Machine-learning estimates, not calculations

surrogate DFT-r2SCAN run on wurtzite beryllia (P63mc), V_O-mediated C_O diffusion, net charge 0 finished: migration barrier = 3.26 eV
ML-DFT-r2SCAN run on zincblende zinc telluride (F-43m), V_Te-mediated O_Te diffusion, net charge 0 finished: migration barrier = 1.94 eV
ML-estimated DFT-HSE06 run on diamond cubic silicon, Cl interstitial adjacent to a Na interstitial (remark: shallow levels aren't counted) finished: (2+/+) thermodynamic transition level above the valence band edge = 0.7 eV
ML-DFT-HSE06 run on w-aluminum nitride, O-on-N substitution adjacent to a Na interstitial (remark: shallow levels aren't counted) finished: (2+/0) thermodynamic transition level above the valence band edge = 4.11 eV
surrogate DFT-HSE06 run on C (Fd-3m), Cl on C's site next to interstitial Co (remark: shallow levels aren't counted) finished: (2+/+) thermodynamic transition level above the valence band edge = 1.85 eV
surrogate DFT-r2SCAN run on β-silicon nitride (P63/m), diffusion of interstitial Bi, net charge 0 finished: migration barrier = 0.23 eV
estimated DFT-HSE06 run on zincblende gallium antimonide (F-43m), S-on-Sb substitution adjacent to a Li interstitial (remark: shallow levels aren't counted) finished: (2+/0) thermodynamic transition level above the valence band edge = 0.4 eV
ML-DFT-HSE06 run on low quartz (silicon dioxide), B-on-Si substitution adjacent to an I-on-O substitution finished: E_b for B_Si^{×} + I_O^{••} → (B_Si-I_O)^{••} (energy released on pairing) = 3.22 eV
estimated DFT-HSE06 run on HfO2 (Pca21), As on Hf's site next to F on O's site finished: E_b for Fermi energy at the conduction band edge (energy released on pairing) = 1.67 eV
estimated DFT-HSE06 run on wurtzite gallium(III) nitride (P63mc), F-on-N substitution adjacent to a Re-on-Ga substitution (remark: shallow levels aren't counted) finished: (5+/4+) thermodynamic transition level above the valence band edge = 0.09 eV
surrogate DFT-HSE06 run on rhombohedral LaAlO3 (R-3c), W on La's site next to a vacancy of O (remark: shallow levels aren't counted) finished: (3+/2+) thermodynamic transition level above the valence band edge = 3.37 eV
ML-estimated DFT-HSE06 run on 2H-tungsten diselenide (P63/mmc), Lu-on-W substitution adjacent to a Mo-on-W substitution (remark: shallow levels aren't counted) finished: (0/−) thermodynamic transition level below the conduction band edge = 1.11 eV
surrogate DFT-HSE06 run on zincblende gallium(III) arsenide (F-43m), Cu-on-Ga substitution adjacent to a Mg-on-Ga substitution (remark: shallow levels aren't counted) finished: (−/2−) thermodynamic transition level above the valence band edge = 0.43 eV
surrogate DFT-HSE06 run on zincblende cadmium telluride, Sc-on-Cd substitution adjacent to a H interstitial finished: E_b for Sc_Cd^{•} + H_i′ → (Sc_Cd-H_i)^{×} (energy released on pairing) = 0.67 eV
surrogate DFT-HSE06 run on monoclinic IGZO (P2/m), La-on-In substitution adjacent to an O vacancy, ordered alloy finished: E_b for La_In^{×} + V_O^{••} → (La_In-V_O)^{••} (energy released on pairing) = 0.14 eV
ML-predicted DFT-HSE06 run on monoclinic HZO (Pc), Ag-on-Hf substitution adjacent to a Si-on-Zr substitution, ordered alloy finished: E_b for Ag_Hf′′′ + Si_Zr^{×} → (Ag_Hf-Si_Zr)′′′ (energy released on pairing) = 0.72 eV
estimated DFT-HSE06 run on cubic boron nitride (F-43m), C-on-N substitution adjacent to a Fe interstitial finished: E_b for Fermi energy at the conduction band edge (energy released on pairing) = 0.29 eV
estimated DFT-HSE06 run on 4H-silicon carbide, Na interstitial adjacent to a Na interstitial finished: E_b for neutral defects (energy released on pairing) = -0.02 eV
surrogate DFT-r2SCAN run on zircon-type ZrSiO4 (I41/amd), diffusion of interstitial Ti, triply positive finished: migration barrier = 0.59 eV
ML-estimated DFT-HSE06 run on α-aluminum oxide, Be-on-Al substitution adjacent to an O vacancy finished: E_b for neutral defects (energy released on pairing) = 3.97 eV
estimated DFT-r2SCAN run on rutile stannic oxide (P42/mnm), diffusion of interstitial Zr, doubly positive finished: migration barrier = 1.55 eV
ML-estimated DFT-HSE06 run on diamond-cubic germanium (Fd-3m), B substitutional adjacent to a Cl substitutional finished: E_b for B_Ge′ + Cl_Ge^{•••} → (B_Ge-Cl_Ge)^{••} (energy released on pairing) = 0.73 eV
surrogate DFT-HSE06 run on baddeleyite (zirconium dioxide), C interstitial adjacent to a Mn interstitial (remark: shallow levels aren't counted) finished: (7+/6+) thermodynamic transition level below the conduction band edge = 3.9 eV
surrogate DFT-HSE06 run on α-quartz germania (P3121), diffusion of interstitial N, triply negative finished: migration barrier = 1.73 eV